# Surrogate-model predictions for real and hypothetical materials (not first-principles results)

With ML-DFT-r2SCAN, we obtain for a (10-10) slab of PbSiF6 (R-3m) a surface energy of 0.3 J/m2.
Calculations on interstitial Sb in Ga2SbAs (P-4m2) with ML-DFT-HSE06 (remark: further charges may be stable) yield a transition level above valence band (+1/0) of 0.3 eV.
Calculations on Cl on O's site in Ca3TeO6 (P21/c) (in the growth that favours it most) with ML-r2SCAN with HSE06 band edges (remark: further charges may be stable) yield a formation energy with Fermi level in mid gap of 2.2 eV.
Calculations on AmCuCs2Cl6 (Fm-3m) with ML-DFT-r2SCAN yield an estimated band gap of 0.0 eV.